Machine-learning estimates, not calculations

Cu<sub>2</sub>CdSnTe<sub>4</sub>(001)/Ba<sub>2</sub>BiSbO<sub>6</sub>(01-12) was studied in surrogate r2SCAN+rVV10, where its work of separation equals 0.78 J/m².
Within surrogate r2SCAN+rVV10, Ru<sub>5</sub>Si<sub>3</sub>(010)/ZrTe<sub>2</sub>(0001) is found to have a work of separation of 1.46 J/m².
Mo<sub>2</sub>N(101)/Si(111) was studied in surrogate r2SCAN+rVV10 (remark: this method failed a lab check: work of separation), where its work of separation equals 4.08 J/m².
Within surrogate r2SCAN+rVV10, Fd-3m PrMg2(100) on I-43m Li3NbO4(100) (remark: this method failed a lab check: work of separation) is found to have a work of separation of 1.07 J/m².